Estimates, from a fitted model

Columns: ML-estimated energy gap [eV]; ML-estimated mean atomic volume [Å³/atom]; ML-estimated heat conductivity [W/(m K)]; ML-estimated volume modulus [GPa]; ML-estimated maximum zone-centre phonon frequency [cm⁻¹]
Pb0.376Ge0.024Ca0.3Sr0.3MoO4 = 3.5 14.17 1.8 73 903
Rb4Nb2S11 = 2.3 27.8 1.0 18 505
Li2PtBr6 = 1.7 25.2 1.1 19 301
Co0.75Cr0.25I3 = 1.6 35.2 0.75 13 249
Ba3Ca2Se5 = 3.5 31.8 3.0 44 188
Cs2Eu2MgF8 = 3.3 19.05 1.2 42 430
Cu0.1425Ag0.0075As2Se3 = 1.5 25.6 1.2 21 274
Cu0.665Ga0.6287In0.0064Ge0.36S2 = 2.3 19.68 1.9 64 415
Li2BaB0.95As0.05S4 = 3.5 20.4 1.8 40 787
Dy4Ge2Se3O7 = 2.6 15.69 2.2 110 681
Fe2Te2H2SO11 (C2/c) = 2.5 11.97 2.3 54 1865
GeSe1.5Te0.5 = 1.6 28.6 1.5 19 302
GaAs0.96N0.04 = 1.2 22.2 15 76 363
YbV2SbO8 = 2.2 11.89 3.4 140 896
CdAl4Se7 = 3.2 25.0 1.4 42 409
NiBi2MoO7 = 2.4 13.63 1.4 76 868
Na0.25Cs3.75Mg3H10 = 4.4 18.55 1.9 18 1205
CsLu6.95Dy0.05Se11 = 1.7 28.3 1.4 47 221
BPb5.92Ba0.08BrO7 = 2.9 19.25 0.79 37 1044
Ba4Fe2O4F5 = 2.7 16.02 2.9 77 580
BaSi0.02Sn0.98O3 = 3.2 13.80 8 170 677
BeN4 = 5.1 11.78 9 28 2340
tetragonal Sn0.29Al0.71O2 (P4_2/mnm) = 5.5 9.62 17 230 822
Ca0.06Cd0.94S = 2.5 25.1 5.1 59 308
Ag2GeRu2Se6 = 0.56 20.6 0.70 74 293
CsCeSbSe4 = 1.3 33.0 0.54 20 242
FeSb3O6 = 2.0 15.42 2.5 48 738
Mg(KO3)2 = 2.8 14.74 1.9 37 1011
KGa0.66In0.34Te2 = 1.6 32.9 0.8 19 225
orthorhombic Na2Mn0.1Pd0.9S2 (Cmc2_1) = 1.5 20.3 1.5 40 364
CsH2 = 4.9 24.8 2.0 9 1338
Fe0.02MoTe1.98 = 0.8 25.0 14 37 284